Neural-network predictions for real and hypothetical materials

ML-DFT (r2SCAN) run on MgCdS2 (R3m, rhombohedral) finished: piezoelectric stress coefficient e33 maximized over crystal orientation = 0.37 C/m²
ML-DFT (r2SCAN) run on BeHgS2 (Pmc21, orthorhombic) finished: piezoelectric stress coefficient e33 maximized over crystal orientation = 0.37 C/m²
ML-DFT (r2SCAN) run on MgBaS2 (P3m1, trigonal) finished: piezoelectric stress coefficient e33 maximized over crystal orientation = 0.47 C/m²
ML-DFT (r2SCAN) run on Y2AgGaSe5 (Cmc21) finished: piezoelectric stress coefficient e33 maximized over crystal orientation = 0.29 C/m²
ML-DFT (r2SCAN) run on AlRhS (Pmn21, orthorhombic) finished: piezoelectric stress coefficient e33 maximized over crystal orientation = 0.46 C/m²
ML-r2SCAN+rVV10 and r2SCAN run on KCu2TaS4 (Ama2, orthorhombic) finished: piezoelectric stress coefficient e33 maximized over crystal orientation = 0.25 C/m²
ML-r2SCAN+rVV10 and r2SCAN run on NbVAg6GeS12 (Pc) finished: piezoelectric stress coefficient e33 maximized over crystal orientation = 0.29 C/m²
ML-DFT (r2SCAN) run on Cr2(PO4)Cl (Pna21, orthorhombic) finished: piezoelectric stress coefficient e33 maximized over crystal orientation = 0.48 C/m²
ML-DFT (r2SCAN) run on Ac2Si2O7 (P1, triclinic) finished: piezoelectric stress coefficient e33 maximized over crystal orientation = 0.42 C/m²
ML-DFT (r2SCAN) run on CdBe3S4 (R3m, rhombohedral) finished: piezoelectric stress coefficient e33 maximized over crystal orientation = 0.20 C/m²
ML-r2SCAN+U and HSE06 run on BaCaNiWO6 (Pc, monoclinic) finished: piezoelectric stress coefficient e33 maximized over crystal orientation = 0.41 C/m²
ML-r2SCAN+rVV10 and r2SCAN run on SrAgAuGeS4 (C2, monoclinic) finished: piezoelectric stress coefficient e33 maximized over crystal orientation = 0.44 C/m²
ML-DFT (r2SCAN) run on CsSmGeSe4 (P212121, orthorhombic) finished: piezoelectric stress coefficient e33 maximized over crystal orientation = 0.02 C/m²
ML-r2SCAN+rVV10 and r2SCAN run on Mg2Ge2As3P (C2, monoclinic) finished: piezoelectric stress coefficient e33 maximized over crystal orientation = 0.11 C/m²
ML-DFT (r2SCAN) run on BeGeN2 (I-42d) finished: piezoelectric stress coefficient e33 maximized over crystal orientation = 0.09 C/m²
ML-r2SCAN and PBEsol+U run on Li2FeSiSe4 (I-42m, tetragonal) finished: piezoelectric stress coefficient e33 maximized over crystal orientation = 0.12 C/m²